About these data: all values are estimated by a machine-learned model of the named method and are neither calculated nor measured. Some random noise has been added.

Question: For substitutional Sn on the Si site at the Mo3P/Si(111) interface (remark: an idealized interface), what is the energy of segregation (dopant at the optimal interface site minus dopant in the semiconductor) in ML-estimated r2SCAN? Answer: -0.1 eV.
Turning to the Hf_i defect at the junction of BaGe6 and Si(001) (remark: an idealized interface), the ML-estimated r2SCAN segregation energy per atom (most stable interface position minus a position inside the semiconductor) amounts to about -2.6 eV.
According to ML-estimated r2SCAN, the segregation energy (dopant energy at the best interface site minus that inside the semiconductor) for substitutional Mg where NiGe meets Ge(111) (remark: an idealized interface) equals -1.58 eV.
Within ML-estimated r2SCAN, the interfacial dopant segregation energy for the Se_Si substitutional defect at the interface that Si(001) forms with Li (bcc) (remark: an idealized interface) comes to -4.8 eV.
We report the ML-estimated r2SCAN segregation energy per dopant atom for the amorphous Ti0.8B0.2O1.63N0.18/SiGe(001) interface with interstitial Hf (remark: an idealized interface; a learned potential made the glass) as -3.8 eV.
The ML-estimated r2SCAN data give the interfacial dopant segregation energy for interstitial Nb at the interface that Ge(111) forms with Pt3Si (remark: an idealized interface) as -3.2 eV.
According to ML-estimated r2SCAN, the interfacial segregation energy for the Al-on-Si substitution in the interfacial region of Lu/Si(001) (remark: an idealized interface) equals -1.1 eV.
ML-estimated r2SCAN puts the segregation energy (dopant energy at the best interface site minus that inside the semiconductor) for one Cu atom in an interstitial position at the interface between Ru2Si and Ge(111) (remark: an idealized interface) at about -1.0 eV.
As for interstitial Zn placed at the amorphous HfO1.22N0.52-on-SiGe(001) interface (remark: an idealized interface; a learned potential made the glass), the minimum segregation energy (interface minus semiconductor interior, at the most favourable site) with ML-estimated r2SCAN comes out at -1.71 eV.
